Estimates, from a fitted model

# ML-estimated refractive index
Mn3Er2(SiO4)3 is 1.81
Sr1.03Mn0.84Mg0.115Sc0.0142Fe0.0008C2O6 is 1.68
K3HoP2O8 is 1.60
CsCu2NO4 [Pbam, #55] is 1.90
Sr4YB3O10 is 1.72
Si0.4H0.6 [Ia-3, #206] is 2.19
Ca9Ga2Sb3N13 is 2.36
BaLi2C2O6 is 1.65